AlAsP (P fraction 0.25)/In0.125Al0.1875Ga0.6875As0.75Sb0.25 heterostructure, (110) orientation, at the in-plane lattice constant of Ge0.9375Sn0.0625
functional: ML-HSE06 with spin–orbit coupling
remark: this method failed a lab check
hole barrier from the first layer into the second: -0.95 eV

GaAsSb (Sb fraction 0.3125)/AlAsSb (Sb fraction 0.125) heterostructure, (001) orientation, at the in-plane lattice constant of InP
functional: ML-HSE06 with spin–orbit coupling
remark: this method failed a lab check
hole barrier from the first layer into the second: 0.62 eV